Machine-learning estimates for materials that may not exist (not simulated directly):

Task: estimate the ML-r²SCAN result for Re5RhIr4 [P4/mmm].
Answer: elastic constant (C12) 151 GPa

Q: What does ML-r²SCAN give for YRhSn2 [#63]?
A: The elastic constant (C12) is 64 GPa.

Q: What does ML-r²SCAN give for Ti3NiPt2Ru2Sb [#38]?
A: The elastic constant (C12) is 163 GPa.

Task: estimate the ML-r2SCAN+U result for Ba2AcMoO6 [#14].
Answer: elastic constant (C12) 108 GPa

Q: What does ML-r²SCAN give for Sc2Ni2Ag [#65]?
A: The elastic constant (C12) is 91 GPa.

Task: estimate the ML-r2SCAN+rVV10 result for C6H18Cl3InO3S3 [#2].
Answer: elastic constant (C12) 8 GPa

Task: estimate the ML-r²SCAN result for Y6CrSn2S14 [#1].
Answer: elastic constant (C12) 43 GPa

Task: estimate the ML-r²SCAN result for SrAl6Sb2 [#123].
Answer: elastic constant (C12) 43 GPa